ML-r2SCAN+rVV10 gives rhodium tribromide in C2/m, No. 12 a hole mass of 2.50 m_e.
ML-r2SCAN, without spin-orbit coupling, averaged at 300 K predicts that SrPbSe2 in Cmc2_1, No. 36 has a mean hole mass of 0.39 mₑ.
ML-r2SCAN+rVV10 predicts that In3BiCl7 in Cm, No. 8 has a hole mass of 3.3 m_e.
ML-r2SCAN gives Rb3PaF8 in I4/mmm, No. 139 a hole mass of 12.7 m_e.
ML-r2SCAN+rVV10 gives calcium magnesium dioxide in C2/m, No. 12 a hole mass of 1.74 m_e.
ML-r2SCAN predicts that Rb2Na2CS4 in Pbca, No. 61 has a hole mass of 4.6 m_e.
ML-r2SCAN predicts that KSc(CN2)2 in Pbcn, No. 60 has a hole mass of 1.75 m_e.
ML-r2SCAN+U gives AuCr3O8 in C2/m a hole mass of 4.9 m_e.
ML-r2SCAN+rVV10 predicts that Tl2MgSnTe4 in C2/c, No. 15 has a hole mass of 0.53 m_e.
ML-r2SCAN+U predicts that NLiF4·2H2O in C2/c, No. 15 has a hole mass of 19.3 m_e.
ML-r2SCAN gives MgCd7Be8O16 in I-4 a hole mass of 2.53 m_e.
ML-r2SCAN gives Gd2Mo4O15 in P2_1/c, No. 14 a hole mass of 20.6 m_e.
ML-r2SCAN+rVV10 predicts that Sr2SnS4 in Ama2, No. 40 has a hole mass of 1.88 m_e.
ML-r2SCAN+U predicts that Zn2Cr2O7 in Cm, No. 8 has a hole mass of 3.5 m_e.
ML-r2SCAN predicts that PbMnAs2O7 in P2_1/c, No. 14 has a hole mass of 21.4 m_e.
ML-r2SCAN gives Mg2BeN2 in I4/mmm, No. 139 a hole mass of 1.04 m_e.